crystal, symmetry, functional, result
TeSiS4, I-4, ML-r2SCAN, ε_∞ (r2SCAN) 6.55
K2CoNpO6, I4/mmm, ML-r²SCAN+U and HSE06, optical permittivity ε_opt 4.74
Mg3Si2Se6, P-31c, ML-r2SCAN, ε_∞ (r2SCAN) 5.96
CaY2O4, I-42d, ML-r2SCAN, ε_∞ (r2SCAN) 4.08
CuGaHfSe3, Cmcm, ML-HSE06, optical permittivity ε_opt 11.0
DyTaZn6Ag6W9O40, P1, ML-HSE06, optical permittivity ε_opt 4.06
Ca2GaF7, P2_1/c, ML-r2SCAN, ε_∞ (r2SCAN) 2.21
CdAl3GeN5, P222_1, ML-r2SCAN, optical permittivity ε_opt 4.92
VSbO5, P212121, ML-HSE06, optical permittivity ε_opt 3.55
BaCaMgH6, R3, ML-HSE06, optical permittivity ε_opt 3.85
SrCa2O3, P-3m1, ML-r2SCAN, optical permittivity ε_opt 3.50
MgGa2SiP4, P-42m, ML-r2SCAN, ε_∞ (r2SCAN) 8.7
InTiNbO6, P-31c, ML-r2SCAN, optical permittivity ε_opt 5.33
Cs3AgPb4, Pmmn, ML-HSE06, optical permittivity ε_opt 9.6
ZnInTeF8, P-1, ML-HSE06, optical permittivity ε_opt 2.51
KRb2GaO3, Pnma, ML-HSE06, optical permittivity ε_opt 2.79
Ac2Ge2O7, Fd-3m, ML-r2SCAN, optical permittivity ε_opt 4.41
AcCuTeSe, P2_1/c, ML-r²SCAN and r²SCAN+rVV10, optical permittivity ε_opt 10.1
SrCr2(P2O7)2, P-1, ML-r²SCAN+U and HSE06, optical permittivity ε_opt 2.90
Ba2BiTaO6, Fm-3m, ML-r2SCAN, optical permittivity ε_opt 5.09
YAlP2O6, P1, ML-HSE06, optical permittivity ε_opt 3.07
Sr8Mg12Sb10O45, P4/mmm, ML-PBE0, optical permittivity ε_opt 3.28
SrFe(CO3)2, P-1, "ML-HSE06, on the structure from r²SCAN+U", optical permittivity ε_opt 2.83
Zr3SiO8, I-42m, ML-HSE06, optical permittivity ε_opt 4.33
AlNbO4, I4_1/a, ML-r2SCAN, optical permittivity ε_opt 4.93
TiGeO4, F-43m, ML-r2SCAN, optical permittivity ε_opt 2.54
SrLu2NiO5, Pnma, ML-r²SCAN and HSE06, optical permittivity ε_opt 4.04
Mg2Zn3TeP2Se2, P31m, ML-HSE06, optical permittivity ε_opt 6.87
Rb12Ta2Re6AgO33, P-4m2, "ML-HSE06, on the structure from r²SCAN+U", optical permittivity ε_opt 2.88
BaGe4Pt2Se3S7, C2, ML-HSE06, optical permittivity ε_opt 6.56
MnTi2S6, P-3m1, ML-HSE06, optical permittivity ε_opt 13.5
Sr2VTeS6O3, P-31c, ML-r²SCAN and HSE06, optical permittivity ε_opt 5.14